{"compound": "Al2Si2AsSe", "space_group": "P4mm", "method": "ML-r2SCAN", "interband ε2 (2 eV)": 1.90}
{"compound": "monoclinic AlTl3S3", "space_group": "P21/m", "method": "ML-r2SCAN", "electron Frohlich coupling": 1.75}
{"compound": "hexagonal Ir3Ta4", "space_group": "P6/mmm", "method": "ML-r2SCAN", "interband ε2 (1.5 eV)": 31.8}
{"compound": "monoclinic BiLu3Sr2Ba2O11", "space_group": "Pc", "method": "ML-r²SCAN shifted to the HSE06 gap", "refractive index at long wavelengths": 1.98}
{"compound": "C7H7N5S", "space_group": "C2/c", "method": "ML-r²SCAN+rVV10", "net magnetic moment [μB/atom]": 0.000}
{"compound": "tetragonal Ti2NiLa4N7", "space_group": "I4mm", "method": "ML-r2SCAN", "cohesive energy [eV/atom]": 6.08}
{"compound": "tetragonal In2Pt9La", "space_group": "P4/mmm", "method": "ML-r2SCAN", "states at the Fermi level [per eV per atom]": 0.712}
{"compound": "tetragonal In6Ni4Ca", "space_group": "I-42m", "method": "ML-r2SCAN", "elastic constant (C12) [GPa]": 45}
{"compound": "CaCo2B2N", "space_group": "I4/mmm", "method": "ML-r2SCAN", "log moment slope with log volume": 2.80}
{"compound": "YZr2AlC", "space_group": "P4/mmm", "method": "ML-r2SCAN", "rms Fermi velocity [×10⁵ m/s]": 4.87}
{"compound": "orthorhombic AlGa2Ti6", "space_group": "Immm", "method": "ML-r2SCAN", "permittivity at 633 nm (ε2)": 22.2}
{"compound": "Mg(0001) on an YPO4(100) substrate", "method": "ML-r²SCAN+rVV10", "spacing [Å]": 1.98}